ML estimates (not simulated directly):

Se58As19Sb16Te7 glass | an ML model of a learned potential | density 4.8 g/cm³
Si0.63Y0.19Ta0.18O1.38N0.41 glass | an ML model of a learned potential | density 4.1 g/cm³
SiO2-Ta2O5-MgO glass (molar ratio 90.1:4.7:5.2) | an ML model of a learned potential | density 2.7 g/cm³
Al0.67Si0.33O1.07N0.4 glass | an ML model of a learned potential | density 2.9 g/cm³
Ge48Te39Se13 glass | an ML model of a learned potential | density 5.2 g/cm³
amorphous La43As33Mg24 oxide | an ML model of a learned potential | density 5.0 g/cm³
SiO2-Al2O3-Y2O3 glass (molar ratio 63:20.5:16.4) | an ML model of a learned potential | density 3.2 g/cm³
MgO-SiO2-Al2O3 glass (molar ratio 72.3:23:4.7) | an ML model of a learned potential | density 2.8 g/cm³
As54Te31Sb15 glass | an ML model of a learned potential | density 5.4 g/cm³
amorphous S76Ta24 oxide | an ML model of a learned potential | density 3.8 g/cm³
Y2O3-SiO2 glass (molar ratio 35.1:64.9) | an ML model of a learned potential | density 3.9 g/cm³
amorphous Si-La-Mg-O-N (cation ratio Si:La:Mg = 77:20:3, N/(N+O) = 0.26) | an ML model of a learned potential | density 3.5 g/cm³
Al2O3-Ta2O5-La2O3-SiO2 glass (molar ratio 33.3:21.9:20.2:24.6) | an ML model of a learned potential | density 5.2 g/cm³
SiO2-La2O3-Ta2O5 glass (molar ratio 79.5:15.7:4.8) | an ML model of a learned potential | density 3.8 g/cm³
amorphous Al76Y20La4 oxynitride with 36% N | an ML model of a learned potential | density 3.7 g/cm³
amorphous Ge10Si12Te78 | an ML model of a learned potential | density 5.0 g/cm³
S55As28Si6Se6Ga5 glass | an ML model of a learned potential | density 2.9 g/cm³
amorphous Ge32Si14S54 | an ML model of a learned potential | density 2.8 g/cm³
Ta0.48Si0.35Y0.14Sc0.03O1.08N0.72 glass | an ML model of a learned potential | density 6.0 g/cm³
amorphous Ge25Si32Se31Te12 | an ML model of a learned potential | density 4.0 g/cm³
S66Ge16As12Si6 glass | an ML model of a learned potential | density 2.4 g/cm³
amorphous As74La13Y13 oxide | an ML model of a learned potential | density 4.2 g/cm³
SrO-HfO2-Al2O3-SiO2 glass (molar ratio 46.2:38.5:9.9:5.5) | an ML model of a learned potential | density 4.8 g/cm³
Si0.67Ta0.33O1.66N0.34 glass | an ML model of a learned potential | density 4.1 g/cm³
Al2O3-TiO2-Ta2O5 glass (molar ratio 70.4:26.1:3.5) | an ML model of a learned potential | density 3.4 g/cm³
amorphous Se51Ti49 oxynitride with 26% N | an ML model of a learned potential | density 4.2 g/cm³
Ge0.54Ti0.46O1.69N0.21 glass | an ML model of a learned potential | density 3.9 g/cm³
Se85As15 glass | an ML model of a learned potential | density 4.1 g/cm³
Te72As16Se12 glass | an ML model of a learned potential | density 5.5 g/cm³
SiO2-Ta2O5-La2O3 glass (molar ratio 68.4:17.1:14.5) | an ML model of a learned potential | density 4.6 g/cm³
S90Si10 glass | an ML model of a learned potential | density 1.9 g/cm³
SrO-La2O3 glass (molar ratio 70.1:29.9) | an ML model of a learned potential | density 4.9 g/cm³